Sr₅ScP(001) surface (P4/mmm); ML-r2SCAN meta-GGA; workfunction 2.7 eV
OsAlV₂(311) surface (Fm-3m); ML-r2SCAN meta-GGA; workfunction 4.1 eV
CaVGe3 (Cmcm), (131) surface; ML-r2SCAN meta-GGA; workfunction 4.1 eV
SnRhFe₂Ti₂(0001) surface (P-3m1); ML-r2SCAN meta-GGA; workfunction 4.4 eV
W2Ti3Sn3 (Ibam), (011) surface; ML-r2SCAN meta-GGA; workfunction 4.3 eV
Ti5TaO6 (C2/m), (131) surface; ML-r2SCAN meta-GGA; workfunction 2.7 eV
VTa₂HfC₃(100) surface (P4₂/mcm); ML-r2SCAN meta-GGA; workfunction 3.9 eV
C1b PtMnSb(100) surface; ML-r2SCAN meta-GGA; workfunction 4.6 eV
BaAl2Au2 (I4/mmm), (001) surface; ML-r2SCAN meta-GGA; workfunction 1.6 eV
Ir₈Ag₃Y₃(123) surface (Immm); ML-r2SCAN meta-GGA; workfunction 4.3 eV
beta-IrTi(211) surface (Pm-3m); ML-r²SCAN+rVV10; workfunction 4.1 eV
Yb₂La₂Te₅(110) surface (P2₁/m); ML-r²SCAN+rVV10; workfunction 3.9 eV